Machine-learning estimates, not calculations

surrogate DFT-HSE06 predicts that a complex of Hf-site C and Hf-site In in polar orthorhombic hafnia in Pca21 (remark: shallow levels aren't counted) has a transition level ε(2+/1+) measured from the VBM of 0.67 eV.